Estimated by a model fitted to DFT

estimated r2SCAN+rVV10 predicts that a PdTe(0001)/Mo3Te4(01-12) junction has a separation work of 1.06 J/m2.
estimated r2SCAN+rVV10 predicts that Fd-3m C(110) on Pbcn Rh2O3(100) has a separation work of 3.16 J/m2.
estimated r2SCAN+rVV10 gives a TaB2(10-11)/BaBiO3(10-1) junction (remark: this method failed a lab check: work of separation) a separation work of 2.92 J/m2.
estimated r2SCAN+rVV10 predicts that P63/mmc Mo2GaC(0001) on R-3m LiPb(11-20) has a separation work of 2.63 J/m2.
estimated r2SCAN+rVV10 gives a TmAu(110)/CaCO3(0001) junction (remark: this method failed a lab check: work of separation) a separation work of 1.04 J/m2.
estimated r2SCAN+rVV10 gives a WSi2(101)/KO(111) junction (remark: this method failed a lab check: work of separation) a separation work of 0.68 J/m2.
estimated r2SCAN+rVV10 gives a Ca3WO6(10-1)/Pr2O2Se(01-11) junction a separation work of 1.34 J/m2.
estimated r2SCAN+rVV10 predicts that a CuAl(11-2)/ZnCN2(110) junction (remark: this method failed a lab check: work of separation) has a separation work of 0.87 J/m2.
estimated r2SCAN+rVV10 gives I4/mmm Pt2Si(100) on Fm-3m BaS(100) (remark: this method failed a lab check: work of separation) a separation work of 0.95 J/m2.
estimated r2SCAN+rVV10 gives an YGa2(0001)/AlF3(0001) junction (remark: this method failed a lab check: work of separation) a separation work of 1.64 J/m2.
estimated r2SCAN+rVV10 gives a TiTc(100)/ZnSe2(110) junction (remark: this method failed a lab check: work of separation) a separation work of 3.26 J/m2.
estimated r2SCAN+rVV10 gives P-6m2 WC(11-20) on P4/mmm TiAl(101) a separation work of 5.42 J/m2.
estimated r2SCAN+rVV10 predicts that a NiB(111)/YPd3(100) junction has a separation work of 3.52 J/m2.
estimated r2SCAN+rVV10 predicts that a Ta(100)/InTe(100) junction has a separation work of 2.27 J/m2.
estimated r2SCAN+rVV10 predicts that Ti(0001) on Al2O3(0001) (corundum structure) (remark: this method failed a lab check: a work of adhesion's change between two substrates) has an ideal work of separation (W_sep) of 2.1 J/m2.
estimated r2SCAN+rVV10 gives an AuI(001)/CdZnTe2(001) [zincblende (100)] junction a separation work of 0.26 J/m2.
estimated r2SCAN+rVV10 gives Pmmn RuB2(001) on P6/mmm YCu5(10-10) a separation work of 3.39 J/m2.
estimated r2SCAN+rVV10 gives a ThNi2(10-11)/HoHg(100) junction a separation work of 2.85 J/m2.
estimated r2SCAN+rVV10 gives P4132 Ta3Al2C(110) on Fm-3m KI(110) (remark: this method failed a lab check: work of separation) a separation work of 0.75 J/m2.
estimated r2SCAN+rVV10 predicts that a Co2B(101)/Nb2O5(001) junction (remark: this method failed a lab check: work of separation) has a separation work of 1.36 J/m2.
estimated r2SCAN+rVV10 gives Fm-3m Rb2S(110) on Pnma NdRhO3(100) a separation work of 1.32 J/m2.
estimated r2SCAN+rVV10 predicts that Pm-3n Mo3Ga(100) on Cmcm TiSi2(010) has a separation work of 4.77 J/m2.
estimated r2SCAN+rVV10 gives a Ru5Si3(010)/Ni2In3(01-11) junction a separation work of 2.94 J/m2.
estimated r2SCAN+rVV10 predicts that Mo(110) on C(111) (diamond structure) (remark: this method failed its lab check) has an ideal work of separation (W_sep) of 3.03 J/m2.